Estimates for ideal, clean interfaces

Crystal, Theory, Remark, Work of separation W_sep [J/m^2]
PdHg(110) (P4/mmm) on top of PtCoO2(0001) (R-3m), estimated r²SCAN+rVV10, -, 3.8
PtCoO2(0001) (R-3m) on top of SiO2(10-10) (P3_221), estimated r²SCAN+rVV10, this method failed a lab check: work of separation, 3.9